{"formula": "GaPtRuSc", "sg": "P2/m", "xc": "ML-DFT (r2SCAN)", "interband ε2 (1.25 eV)": 30.8}
{"formula": "NiTi4Sr8Ba3O2", "sg": "Pmma", "xc": "ML-DFT (r2SCAN)", "interband ε2 (1.25 eV)": 18.1}